compound  symmetry  functional  result
Ta₄CoCu₂Rh  I4/mmm  ML-DFT (r2SCAN)  least unscreened plasma energy over polarisations 3.07 eV
pentamolybdenum trisilicide (Mo₅Si₃)  P4/m  ML-r2SCAN+rVV10  permittivity at 633 nm (ε1) 1.8